Machine-learning estimates for materials that may not exist (not calculations)

an ML model of a dielectric-dependent hybrid+SOC run on β-Al0.75In0.5Ga0.75O3/β-In0.5Ga1.5O3 on β-AlIn0.25Ga0.75O3(001) (remark: this method failed a lab check) finished: valence band discontinuity ΔEv (positive if higher in β-Al₀.₇₅In₀.₅Ga₀.₇₅O₃) = -0.04 eV
ML-r2SCAN+rVV10 run on P-4m2 AlGaAs2(100) [zincblende (110)] on Fd-3m La2Hf2O7(110) (remark: this method failed a lab check) finished: work of separation W_sep = 0.99 J/m²
ML-DFT-HSE06 run on Rb₃Al₅Ga₃AgSe₁₄ (space group No. 111) finished: predicted energy gap = 2.77 eV
ML-r2SCAN+rVV10 run on RbLaS2 (space group R-3m) finished: hole mass = 1.57 m_e
ML-DFT-HSE06 run on Rb₃BSb₂ (space group No. 15), (111̄) face, from the bulk band edges finished: IP = 3.29 eV
an ML model of a learned potential run on amorphous As81Y19 oxide finished: density = 3.84 g/cc
ML-DFT-r2SCAN run on CdZn₇Te₈ (space group No. 216) finished: bulk modulus B = 48.1 GPa
ML-DFT-r2SCAN run on Ca₂Nb₂O₇ (space group No. 12) finished: ε(0) = 9.7